Estimates, from a fitted model

Columns: ML-estimated band gap energy [electron volts]; ML-estimated microhardness [GPa]; ML-estimated bulk modulus K [GPa]; ML-estimated isotropic shear modulus [GPa]
La0.1Nd1.9S3: 2.57 3.40 81 37
Ga5OP3Se2: 2.13 5.6 60 34
Dy3Mg0.5Si0.9Ge0.1S7: 2.68 4.77 75 34
Al2K2O27Ta6Te4: 4.10 6.9 71 44
BaLiO2: 3.57 3.31 74 33
Tl0.03Na0.97AgSe: 1.20 0.59 38.7 16
Cu2HO4Ta: 2.56 4.66 87 29
Sn0.96Zr0.04O2: 3.95 11.9 210 100